# Values estimated by a neural network for materials that may not exist (not calculations)

## Sc4Ni3Pd(0001) surface [R-3m, No. 166]
ML-r2SCAN meta-GGA results
azimuthally averaged tensile surface stress: 1.7 N/m

## NiRh(110) surface [Pm-3m, No. 221]
ML-r2SCAN meta-GGA results
azimuthally averaged tensile surface stress: 2.0 N/m

## Fe [Pm-3n], (111) surface
ML-r2SCAN meta-GGA results
azimuthally averaged tensile surface stress: 1.9 N/m

## Sr3MoO6(21-34) surface [R-3, No. 148]
ML-r2SCAN meta-GGA results
azimuthally averaged tensile surface stress: 0.2 N/m

## TlCr2InPbO8 [R-3m], (0001) surface
ML-r2SCAN meta-GGA results
azimuthally averaged tensile surface stress: 0.2 N/m

## Y6Ni2N(110) surface [P21/c, No. 14]
ML-r2SCAN meta-GGA results
azimuthally averaged tensile surface stress: 0.8 N/m

## LaCo2Al2(111) surface [P4/nmm, No. 129]
ML-r²SCAN+rVV10 results
azimuthally averaged tensile surface stress: 0.8 N/m

## CrV2Se6(510) surface [C2/m, No. 12]
ML-r²SCAN+rVV10 results
azimuthally averaged tensile surface stress: 0.4 N/m

## GeCo2Zn2(001) surface [I4/mmm, No. 139]
ML-r2SCAN meta-GGA results
azimuthally averaged tensile surface stress: 1.2 N/m

## Y3HfLi4(100) surface [P4/mmm, No. 123]
ML-r2SCAN meta-GGA results
azimuthally averaged tensile surface stress: 0.7 N/m

## Pt3Si(100) surface [I4/mcm, No. 140]
ML-r2SCAN meta-GGA results
azimuthally averaged tensile surface stress: 2.9 N/m

## Na2SnS(010) surface [Pbcm, No. 57]
ML-r²SCAN+rVV10 results
azimuthally averaged tensile surface stress: 0.1 N/m

## Ir3In2S2(10-11) surface [R-3m, No. 166]
ML-r2SCAN meta-GGA results
azimuthally averaged tensile surface stress: 0.9 N/m

## VSiF6 [R-3], (11-20) surface
ML-r²SCAN+U results
azimuthally averaged tensile surface stress: 0.3 N/m

## CrB6Ir3Pt(20-1) surface [C2/m, No. 12]
ML-r2SCAN meta-GGA results
azimuthally averaged tensile surface stress: 2.3 N/m

## Mg2Si2AsSb3(001) surface [C2, No. 5]
ML-r2SCAN meta-GGA results
azimuthally averaged tensile surface stress: 1.7 N/m